Machine-learning estimates, not calculations

4H-SiC, Cl on C's site next to Sr on C's site | surrogate HSE06 (remark: shallow levels aren't counted) | E(+2/+1) − E_VBM: 1.19 eV
monoclinic ZrO2, Mg_Zr substitution paired with substitutional S on the O sublattice | ML-HSE06 | pair binding energy at total charge +6: 3.28 eV
BN, Ge interstitial carrying total charge +4, zinc-blende | surrogate r2SCAN | migration enthalpy: 3.53 eV
β-Si3N4 (P63/m), Fe on Si's site next to P on Si's site | ML-predicted HSE06 (remark: shallow levels aren't counted) | energy of the +1/0 transition below the conduction band bottom: 5.26 eV
SiGe, Sr in interstitial configuration [+2], ordered zinc-blende | ML-r2SCAN | migration barrier: 1.62 eV
zinc-blende InP (F-43m), K on In's site next to Mo on In's site | ML-HSE06 | defect-pair binding energy for K_In(-2) + Mo_In(+1) → K_In–Mo_In(-1): 0.83 eV
rutile SnO2 (P42/mnm), Br on O's site next to C on O's site | ML-estimated HSE06 (remark: shallow levels aren't counted) | +7/+5 level relative to the VBM: 0.81 eV
α-quartz SiO2, extra F atom between lattice sites directly beside interstitial Na | surrogate HSE06 (remark: shallow levels aren't counted) | distance of the +1/0 level below the conduction band: 6.89 eV